# A fitted model's guesses for possibly hypothetical materials (not simulated directly)

## amorphous Al75W18B7 oxynitride with 17% N
ML-r²SCAN+rVV10 results
remark: a learned potential made the glass
elastic modulus: 135 GPa

## a-Ta<sub>13</sub>Si<sub>49</sub>Se<sub>38</sub>
ML-r²SCAN+rVV10 results
remark: a learned potential made the glass
elastic modulus: 50.0 GPa

## Hf<sub>53</sub>C<sub>37</sub>Co<sub>10</sub> metallic glass (density 2.475 g/cm³)
ML-r²SCAN+rVV10 results
remark: a learned potential made the glass
elastic modulus: 186 GPa

## a-Ge<sub>36</sub>Sb<sub>18</sub>Si<sub>9</sub>Te<sub>37</sub>
ML-r²SCAN+rVV10 results
remark: a learned potential made the glass
elastic modulus: 32.6 GPa

## amorphous 88.3SiO<sub>2</sub>–11.7K<sub>2</sub>O (mol%)
ML-r²SCAN+rVV10 results
remark: a learned potential made the glass
elastic modulus: 47.0 GPa

## amorphous Hf31Al30Lu23Si16 oxide
ML-r²SCAN+rVV10 results
remark: a learned potential made the glass
elastic modulus: 124 GPa

## Ni<sub>81</sub>Mo<sub>10</sub>B<sub>9</sub> metallic glass
ML-r2SCAN meta-GGA results
remark: a learned potential made the glass; the modulus is about 15% above a fully relaxed glass's
elastic modulus: 133 GPa

## amorphous 32.5La<sub>2</sub>O<sub>3</sub>–35.8HfO<sub>2</sub>–31.8ZnO (mol%)
ML-r²SCAN+rVV10 results
remark: a learned potential made the glass
elastic modulus: 94 GPa